ML-r²SCAN gives Mo dissolved in Pd at 550 K a grain boundary segregation free energy of -0.18 eV.

ML-r²SCAN+rVV10 with HSE06 band edges gives TiC (100) [Fm-3m] on an InPS<sub>4</sub> (100) [I-4] substrate (remark: this method failed a lab check) a Schottky barrier height for electrons of 1.53 eV.

ML-r²SCAN+rVV10 gives melt-quenched amorphous lutetium magnesium oxynitride (Mg/(Lu+Mg) = 0.05, N/(N+O) = 0.59) (remark: a learned potential made the glass) a ρ of 9.51 g/cm^3.

an ML model of a learned potential predicts that amorphous Sb17Ge10Te39S34 has a ρ of 4.65 g/cm^3.

ML-r²SCAN+rVV10 with HSE06 band edges predicts that GaSe (0001) [P6<sub>3</sub>/mmc]/SnO<sub>2</sub> (101) [P4<sub>2</sub>/mnm] has a valence band lineup (GaSe measured from SnO<sub>2</sub>) of 2.57 eV.

ML-r²SCAN gives the Ta<sub>2</sub>SbO<sub>7</sub> (100) surface [Pna2<sub>1</sub>] an ionization potential of 7.06 eV.

ML-r²SCAN+rVV10 gives Cu<sub>2</sub>Te<sub>3</sub>I<sub>2</sub>Br<sub>2</sub> [Amm2] a heat of formation of -0.24 eV per atom.

ML-r²SCAN gives NiWN<sub>2</sub> [R3m] a shear modulus μ of 142 GPa.

ML-r²SCAN predicts that melt-quenched amorphous Ti<sub>0.56</sub>Si<sub>0.23</sub>Y<sub>0.21</sub>O<sub>1.895</sub> (remark: a learned potential made the glass) has an estimated band gap including tail states of 3.10 eV.

ML-r²SCAN+rVV10 gives BeO (10-10) [P6<sub>3</sub>mc] with a RbSmSe<sub>2</sub> (10-14) [R-3m] overlayer (remark: this method failed a lab check) a work of separation W<sub>sep</sub> of 0.60 J m⁻².

ML-r²SCAN+rVV10 predicts that AgTa<sub>2</sub>S<sub>4</sub> [P3m1] has an unscreened plasma frequency of 2.68 eV.

ML-r²SCAN gives the HfC (01-18) surface [R-3m] a work function of 4.04 eV.